Properties predicted by machine learning for real and hypothetical materials (not calculations).

an ML model of the study of adsorption in HSE06+D4 (starting from r2SCAN+rVV10's structures) run on Ir3AlSi3 (space group P41), (210) surface finished: C adsorption energy (HSE06+D4) = 2.7 eV
ML-r2SCAN+rVV10 run on Pb(001) on V2C(111) (ζ-Fe2N structure) (remark: this method failed a lab check) finished: W_sep = 2.0 J m-2
ML-r2SCAN meta-GGA run on tetragonal LaNi2Ge2 (space group I4/mmm) (remark: without LO-TO splitting) finished: highest Γ-point phonon frequency = 234 cm⁻¹
ML-r2SCAN meta-GGA run on amorphous SiO2/HfO2 with an oxide layer of 75% Nb and 25% Yb (remark: a learned potential made the glass; this method failed a lab check; the HfO2 is largely crystalline) finished: threshold voltage shift ΔV_th = -0.13 V
ML-r2SCAN meta-GGA run on amorphous Y68Si32 oxynitride with 37% N (remark: a learned potential made the glass) finished: form. energy = -2.7 eV atom⁻¹
ML-r2SCAN with hybrid band edges run on amorphous Ta0.6Si0.4O2.3 on GaN (remark: a learned potential made the glass; this method failed a lab check) finished: conduction band offset (Ta0.6Si0.4O2.3 relative to GaN) = 1.7 eV
ML-RPBE run on tetragonal Ce2MgNi2 (100) surface (space group P4/mbm) finished: RPBE adsorption energy of H = -0.6 eV
ML-r2SCAN meta-GGA run on monoclinic CaBiO2F (space group P2_1) finished: static k value = 13
ML-r2SCAN meta-GGA run on Ag2AcAlS4 (space group P-1) finished: rigidity modulus = 18 GPa
ML-HSE06 + SOC run on junction between GaP0.6875As0.3125 and GaP, (001) orientation, at the in-plane lattice constant of In0.25Al0.75As (remark: this method failed a lab check) finished: valence band offset ΔE_v (positive if lower in GaP) = 0.1 eV
ML-r2SCAN meta-GGA run on LuPt on top of a-Al2O3, with 4.5 O/nm² at the interface (remark: a learned potential made the glass; this method failed a lab check) finished: effective workfunction Φ_eff = 4.0 eV
ML-HSE06 hybrid DFT run on orthorhombic BaCa4Pd2O12 (space group Pbam) finished: high-frequency relative permittivity = 5.5